Estimates for ideal, clean interfaces

Formula; Method; Remark; Work of separation W_sep [J/m2]
F-43m SiC(110) on Cc Cu2SnS3(010); ML-estimated r2SCAN+rVV10; -; 1.8
hexagonal Tc (0001) with a D8m V₅Si₃ (100) overlayer; ML-estimated r2SCAN+rVV10; -; 5.16
cubic NiAl (111) with a cubic ScSb (100) overlayer; ML-estimated r2SCAN+rVV10; -; 2.09
Fm-3m LaSe(100) on Pnma Sb2Se3(100); ML-estimated r2SCAN+rVV10; this method failed a lab check: work of separation; 1.03
trigonal HfTe₂ (0001) with a TiSi₂ (001) (Cmcm) overlayer; ML-estimated r2SCAN+rVV10; -; 0.54
CuPd (110) on top of BeAl₂O₄ (101); ML-estimated r2SCAN+rVV10; this method failed a lab check: a work of adhesion's change between two substrates; 1.26
Im-3m Cr(100) on Im-3m K(100); ML-estimated r2SCAN+rVV10; -; 0.63
Im-3m Na(100) on Pnnm PtGe2(110); ML-estimated r2SCAN+rVV10; -; 1.32
trigonal AgScSe₂ (101̄4) with a rhombohedral Ni₃C (112̄3) overlayer; ML-estimated r2SCAN+rVV10; this method failed a lab check: work of separation; 1.84
cubic HfRu (110) with a TiAl3-type NbGa₃ (101) overlayer; ML-estimated r2SCAN+rVV10; -; 3.73
hexagonal Ru₂B₃ (101̄2) with a tetragonal Sn (101) overlayer; ML-estimated r2SCAN+rVV10; -; 2.62
Pbca PdSe2(001) on P-43n Ag3PO4(100); ML-estimated r2SCAN+rVV10; -; 0.77